1. CdInSbTe (space group R3m, rhombohedral), (11-20) surface plane: ML-r²SCAN+rVV10 ionization potential (IP) 5.11 eV
2. KPtTaS4 (space group P1), (21-4) surface: ML-r²SCAN+rVV10 ionization potential (IP) 5.09 eV
3. Cs2CrSe3 (space group C2/m, monoclinic), (11-1) surface plane: ML-r2SCAN meta-GGA ionization potential (IP) 3.73 eV
4. LaTaO4 (lanthanum tantalate) (space group P21/c, monoclinic), (100) surface plane: ML-r2SCAN meta-GGA ionization potential (IP) 6.26 eV